Estimates, from a fitted model

For each compound: ML-estimated band gap [electron volts]; ML-estimated total thermal conductivity [W/(cm K)]; ML-estimated average atomic volume [Å³/atom]; ML-estimated bulk modulus B [GPa]; ML-estimated Debye characteristic temperature [K]
BaAg1.84Cu0.16GeS4: 2.1 0.0053 23 46 217
TaGeO4: 3.8 0.0464 11.1 190 491
Cs2Cd3(Al4O7)4: 5.4 0.0363 13.1 110 497
C4Ge19Cs19Cd7N4Se19: 1.7 0.0056 31 20 143
Li0.59Ba0.41Ge1.5Al0.5N3: 3.8 0.053 12.3 130 569
AgIn0.75Bi0.25Ga4Se8: 1.7 0.0105 25 39 214
Lu0.85Sc0.15Cl3: 5.9 0.0159 29 21 185
Cu3NbS2.76Se1.24: 2.3 0.0289 21 44 279
Cr2CuMoSe6: 0.48 0.0154 20 59 242
NaEr3Nb4O15: 4.3 0.0161 12.1 160 434
Dy2O2.25S0.75: 4.4 0.065 15.8 130 392
Pb0.88Sr0.12S: 1.0 0.0084 26 50 204
BaPrInO4: 3.9 0.0225 15.6 120 379
Dy2Cu2O5: 2.2 0.0330 13.2 120 382
RbCeSiS4: 2.9 0.0110 26 30 236
Li2SN2: 2.9 0.0391 12.3 36 450
Cs3PdI5: 1.4 0.0058 48 10 92.6
Na2Li14Hf3O14: 5.9 0.0261 9.9 90 583
Hg0.9Pb0.1Te0.45Se0.35O0.2: 0.51 0.00314 28 47 125
Pb3FeNb2O9: 1.8 0.0130 13.4 110 325
CoGa6Se1.8S0.2O16: 3.5 0.0326 12.4 90 415
InI2.4O0.6: 2.0 0.0071 35 15 113
RbTe2O6: 1.4 0.0313 15.0 110 341
CoSi2.82Ge0.18P3: 1.4 0.095 15.5 120 605